Predictions of a model fitted to DFT for materials that may not exist (not first-principles results):

Hf(SeO3)2 [P-3] by ML-r2SCAN (remark: without LO-TO splitting) => top zone-centre optical mode 922 cm-1